Estimates, from a fitted model

Table. ML-estimated formation energy [eV/atom].
P2_1/c Na2ZnW2O8: -2.20
FeTi2O6: -2.71
Ni2MgAl: -0.42
Cs6Hg4ICl12: -1.55
P-1 CuW3O10: -1.97
Pm-3m HfAl0.7Zn2.3: -0.36
P2S: -0.21
Dy2C2O7: -2.78
HfBi: -0.44
CeSiS4: -1.56
GaOF: -2.61
P6_3/m Si3O4: -2.65
Pbcn AsH8N4Cl: -0.19
HfAs3: -0.65
Tl2Sn: -0.01
FeBi2Te4: -0.18
Na2Mg3Cd8As8: -0.40
Eu6WO12: -3.30
P6_3/mmc Au3Bi: 0.03
O7Ru2Tb2: -2.50
Cl9In2K3: -1.78
Fm-3m Ir2FeSi: -0.43
V3Sn4: -0.12
HgMo3F20: -2.33
TiTe3S8: -0.34
NCo2Pt: -0.10
R-3c SrIrPb3O6: -1.46
LiBeF3: -3.41
Nd2Zr1.7Ce0.3O7: -3.81
PtAu3: 0.02
Zr2VO7: -3.21
Mg2Rh11: -0.13